ML-r2SCAN predicts that MgV$_3$Cu$_8$ in R3m has a transverse sound speed of 2.94 km/s.
ML-r2SCAN+rVV10 predicts that CsSmS$_2$ in P6$_3$/mmc has a transverse sound speed of 2.34 km/s.
ML-r2SCAN predicts that LuNiPd in Pmma has a transverse sound speed of 1.98 km/s.
ML-r2SCAN+U gives ZnSc$_4$V$_2$O$_{10}$ in P1 a transverse sound speed of 3.99 km/s.
ML-r2SCAN gives La$_2$YScSi$_2$C in Cmcm a transverse sound speed of 3.12 km/s.
ML-r2SCAN gives Ga$_5$Zn$_3$ in P6$_3$/mcm a transverse sound speed of 1.65 km/s.
ML-r2SCAN gives BaZr$_3$Mo$_7$N$_{12}$ in P2/c a transverse sound speed of 3.99 km/s.
ML-r2SCAN predicts that Ti4NbSi3 in I4/mcm has a transverse sound speed of 4.22 km/s.
ML-r2SCAN predicts that Pt$_3$Co$_3$S$_8$ in R$\bar{3}$m has a transverse sound speed of 2.54 km/s.
ML-r2SCAN+rVV10 predicts that Cs5Ge2TeS6 in P-1 has a transverse sound speed of 1.39 km/s.
ML-r2SCAN predicts that Cs$_2$RbAu$_2$F$_{12}$ in Pbam has a transverse sound speed of 1.28 km/s.
ML-r2SCAN predicts that Cu$_2$Pd$_9$Sb in P4/mmm has a transverse sound speed of 1.91 km/s.
ML-r2SCAN predicts that Sr$_3$Na$_2$ in P4/mbm has a transverse sound speed of 1.53 km/s.
ML-r2SCAN predicts that N$_2$RuGe$_3$ in P6$_3$/mmc has a transverse sound speed of 3.53 km/s.
ML-r2SCAN gives CdHgGe2Te2Au4S6 in P-1 a transverse sound speed of 1.22 km/s.
ML-r2SCAN predicts that MnGe in P6/mmm has a transverse sound speed of 3.45 km/s.
ML-r2SCAN gives ZrNb$_2$C$_2$ in R3m a transverse sound speed of 4.17 km/s.
ML-r2SCAN+rVV10 predicts that Sc2InS4 in C2/m has a transverse sound speed of 2.81 km/s.
ML-r2SCAN gives Co3Te4 in Fd-3m a transverse sound speed of 2.34 km/s.
ML-r2SCAN gives Y4Cu3Pt6Rh5 in Pmmm a transverse sound speed of 2.44 km/s.
ML-r2SCAN predicts that Ba$_4$LiAl$_{11}$SO$_{20}$ in R3 has a transverse sound speed of 3.61 km/s.
ML-r2SCAN predicts that Zr$_6$TiGa$_2$Pt$_3$ in P$\bar{3}$1m has a transverse sound speed of 2.13 km/s.
ML-r2SCAN gives V3Co2Rh3 in Immm a transverse sound speed of 3.04 km/s.
ML-r2SCAN gives Ta$_3$Zn$_2$Pd$_{18}$Au in P$\bar{4}$m2 a transverse sound speed of 2.39 km/s.
ML-r2SCAN predicts that ordered HfTa$_{0.5}$Nb$_{2.5}$ in I4/mmm has a transverse sound speed of 1.73 km/s.
ML-r2SCAN gives YbHf2Ta2Al in I4/mmm a transverse sound speed of 1.99 km/s.
ML-r2SCAN gives Eu3Pt7B2 in R-3m a transverse sound speed of 2.11 km/s.
ML-r2SCAN predicts that V4FeIr3 in Pmmm has a transverse sound speed of 2.89 km/s.
ML-r2SCAN gives Ra$_4$Ta$_2$O$_9$ in P6$_3$/m a transverse sound speed of 1.98 km/s.
ML-r2SCAN predicts that Hf$_3$TaNb$_4$ in Immm has a transverse sound speed of 1.81 km/s.
ML-r2SCAN+U predicts that Co$_2$P$_5$O$_{15}$ in P2/c has a transverse sound speed of 3.40 km/s.
ML-r2SCAN predicts that CaCF in C2/m has a transverse sound speed of 2.88 km/s.